Estimates for ideal, clean interfaces

When the delafossite PtCoO<sub>2</sub> (0001)/cubic GaAs (100) interface is calculated with estimated r²SCAN+rVV10 (remark: this method failed a lab check: work of separation), the W<sub>sep</sub> is 4.09 J m⁻².
We ran estimated r²SCAN+rVV10 on the WC-type ZrTe (10-11)/orthorhombic Rb<sub>2</sub>S<sub>3</sub> (100) interface (remark: this method failed a lab check: work of separation) and found that its W<sub>sep</sub> is 2.14 J m⁻².
We ran estimated r²SCAN+rVV10 on the hexagonal ZrB<sub>2</sub> (10-11)/D0a TaNi<sub>3</sub> (001) interface and found that its W<sub>sep</sub> is 4.1 J m⁻².
We ran estimated r²SCAN+rVV10 on P-3m1 Ti2O(10-10) on Fd-3m C(100) (remark: this method failed a lab check: work of separation) and found that its W<sub>sep</sub> is 6.94 J m⁻².
We ran estimated r²SCAN+rVV10 on the cubic Co<sub>2</sub>MnGa (110)/orthorhombic PdSe<sub>2</sub> (001) interface (remark: this method failed a lab check: work of separation) and found that its W<sub>sep</sub> is 1.72 J m⁻².
We ran estimated r²SCAN+rVV10 on the hexagonal Ru (10-10)/B2 TiTc (100) interface and found that its W<sub>sep</sub> is 5.51 J m⁻².
When Mo(110) on WO2(111) (tugarinovite structure) is calculated with estimated r²SCAN+rVV10 (remark: this method has passed no lab check, and failed one on pairs that react), the W<sub>sep</sub> is 2.61 J m⁻².
When Pm-3m VIr3(100) on Pnma GeSe(001) is calculated with estimated r²SCAN+rVV10 (remark: this method failed a lab check: work of separation), the W<sub>sep</sub> is 3.01 J m⁻².